Estimates, from a fitted model

compound | ML-estimated band gap energy [eV]
KZn0.3Be0.7Sb is 1.30
Sr0.4Sm2Ba0.6S4 is 2.56
Li0.2Ag0.8AlSe2 is 2.65
Zn3BN3 is 2.44
CuS4Au is 0.94
LaB3H12 is 6.17
hexagonal Pt3Ni2O8 (space group No. 186) is 1.83
Li2K5H6Cl3O17 is 7.21
AgIn0.97Ba0.03O2 is 2.65
GaSi2 is 0.81
ScNb0.5Ta0.5Pb2O6 is 3.44
PdHgRb2Cl6 is 2.13
KYSiS4 is 3.63
Bi3SeI is 0.20
Rb4Si3B6O17 is 7.29
MnLa0.8Eu1.2S4 is 1.36
Sr0.55Sn0.45ScAgSe3 is 1.25
Ho4Na3Sb3O12 is 3.55
Eu0.98Dy0.02O is 1.04
WSe1.9Te0.1 is 1.53
trigonal Lu0.3Bi1.7SO2 (space group No. 164) is 1.43
SnGeS4 is 3.07
Ga7Sb3As4 is 0.78
K2Ge0.2Si0.8S3 is 3.30
In0.8Ga0.2Sb is 0.24
ZnTe0.8S0.2 is 2.22
Mg0.28Mn0.72GeN2 is 2.71
FeMnN2 is 0.41
ClH2S2Sm is 3.36
SnZr2SrRb2S8 is 2.12
Be0.75Mg0.25Te is 2.93
K1.25Bi7.25Pb3.5Se13.8S1.2 is 0.48